Estimated by a model fitted to DFT

formula  symmetry  system  method  remark  result
ordered Hf0.5Zr0.5O2  Pc  substitutional Na on the Hf site next to substitutional Zn on the Hf site, long-range-ordered alloy  ML-predicted HSE06  shallow levels aren't counted  (+1/0) CTL above the VBM 0.74 eV
alpha-Al2O3  R-3c  substitutional As on the Al site next to substitutional C on the O site  surrogate HSE06  shallow levels aren't counted  (+8/+6) CTL above the VBM 0.32 eV
bixbyite In2O3  Ia-3  substitutional Be on the In site next to substitutional Zr on the In site  ML-estimated HSE06  shallow levels aren't counted  (+1/0) CTL above the VBM 0.82 eV
wurtzite ZnO  P63mc  substitutional Ga on the O site next to K in an interstitial position  surrogate HSE06  shallow levels aren't counted  (+2/0) CTL above the VBM 1.32 eV
wurtzite AlN  P63mc  Si on Al's site next to Sn on Al's site  surrogate HSE06  shallow levels aren't counted  (+2/0) CTL above the VBM 3.87 eV
4H-SiC  -  Si-on-C antisite defect next to a Si vacancy  surrogate HSE06  shallow levels aren't counted  (+2/+1) CTL above the VBM 0.34 eV
monoclinic HfO2  -  substitutional Mn on the Hf site next to a native O interstitial  ML-predicted HSE06  shallow levels aren't counted  (0/-1) CTL above the VBM 1.84 eV
wurtzite GaN  -  substitutional Sc on the Ga site next to Cl in an interstitial position  estimated HSE06  shallow levels aren't counted  (+1/0) CTL above the VBM 2.29 eV
cubic Y2O3  -  substitutional Mg on the Y site next to N in an interstitial position  ML-HSE06  shallow levels aren't counted  (-3/-4) CTL above the VBM 4.82 eV
diamond cubic Si  Fd-3m  vacancy next to C in an interstitial position  estimated HSE06  shallow levels aren't counted  (+1/0) CTL above the VBM 0.27 eV
InGaZnO4  P2/m  substitutional N on the O site next to substitutional Sc on the In site, long-range-ordered alloy  ML-HSE06  shallow levels aren't counted  (0/-1) CTL above the VBM 2.12 eV
beta-Si3N4  P63/m  substitutional C on the Si site next to Fe in an interstitial position  surrogate HSE06  shallow levels aren't counted  (-1/-2) CTL above the VBM 4.53 eV